Machine-learning estimates, not calculations

Compound & Symmetry & Case & Functional & Remark & Result \\
\hline
HfO2 & Pca21 & Fe migration by the interstitial mechanism, polar orthorhombic, charge +1 & estimated HSE06 & - & migration barrier 2.23 eV \\
monoclinic InGaZnO₄ & P2/m, monoclinic & sodium–magnesium complex (NaGa–MgIn), ordered alloy & surrogate HSE06 & shallow levels aren't counted & charge-state transition level (1+/0) referenced to the VBM 0.26 eV \\
C-type Y₂O₃ & - & sodium–silver complex (Naᵢ–Ag_Y) & ML-predicted HSE06 & shallow levels aren't counted & charge-state transition level (2+/1+) referenced to the VBM 0.23 eV \\
wurtzite AlN & P6₃mc, hexagonal & strontium–tin complex (SrAl–SnAl) & surrogate HSE06 & shallow levels aren't counted & charge-state transition level (2+/1+) referenced to the VBM 0.34 eV \\
cubic GaP & - & lanthanum–carbon complex (LaGa–CP) & ML-estimated HSE06 & - & association energy for (C_P-La_Ga)′ formed from C_P′ + La_Ga× (positive if bound) 0.27 eV \\
diamond-cubic Ge & Fd3̄m, cubic & tellurium–selenium complex (TeGe–SeGe) & ML-estimated HSE06 & - & association energy for p-type limit, EF = Ev (positive if bound) -1.31 eV \\
beta-Ga₂O₃ & C2/m, monoclinic & tin–gallium complex (SnGa–GaO) & ML-estimated HSE06 & - & association energy for (Ga_O-Sn_Ga)•••••• formed from Ga_O••••• + Sn_Ga• (positive if bound) -1.71 eV \\
cubic GaAs & - & zirconium–silicon complex (ZrGa–SiAs) & estimated HSE06 & - & association energy for (Si_As-Zr_Ga)× formed from Si_As′ + Zr_Ga• (positive if bound) 0.4 eV \\
monoclinic ordered Hf₀.₅Zr₀.₅O₂ & Pc, monoclinic & tungsten–magnesium complex (WZr–MgHf), ordered alloy & ML-estimated HSE06 & shallow levels aren't counted & charge-state transition level (0/1-) under the CBM 2.07 eV \\
hexagonal GaN & - & zirconium–zirconium complex (ZrGa–ZrGa) & ML-predicted HSE06 & shallow levels aren't counted & charge-state transition level (2+/1+) referenced to the VBM 2.92 eV \\
beta-Si3N4 & P63/m & Ge on Si's site next to Nb on Si's site & estimated HSE06 & - & association energy for (Ge_Si-Nb_Si)′′ formed from Ge_Si′′ + Nb_Si× (positive if bound) 0.91 eV \\
anatase TiO₂ & I4₁/amd, tetragonal & indium–iron complex (InTi–FeTi) & ML-HSE06 & - & association energy for (Fe_Ti-In_Ti)′′′ formed from Fe_Ti′′ + In_Ti′ (positive if bound) -0.16 eV \\